Properties predicted by machine learning for materials that may not exist

We ran ML-r2SCAN on PdCu3 on InGaAs2(110) and found that its interface energy is 0.7 J m-2.
When a Cr3Si/Ga2AsSb (110) Schottky junction is calculated with ML-r2SCAN, the interface energy is 2.0 J m-2.
We ran ML-r2SCAN on an ErPt2/Si (110) Schottky junction and found that its interface energy is 0.0 J m-2.
When a Ta2Si/c-BN (001) Schottky junction is calculated with ML-r2SCAN, the interface energy is 4.1 J m-2.
We ran ML-r2SCAN on a NbCo2Ga/GaN (0001) Schottky junction and found that its interface energy is 2.3 J m-2.
We ran ML-r2SCAN on a NbMnGe/ZnTe (001) Schottky junction and found that its interface energy is 1.5 J m-2.
When a MoAl5/GaAs (001) Schottky junction is calculated with ML-r2SCAN, the interface energy is 1.1 J m-2.
We ran ML-r2SCAN on Sr5Si3 on InAlP2(110) and found that its interface energy is -0.6 J m-2.